Compound; Method; Remark; Estimated Eg (with band tails) [eV]
a-Si0.36Al0.33Ta0.31Ox; ML-hybrid DFT (HSE06); a learned potential made the glass; 4.92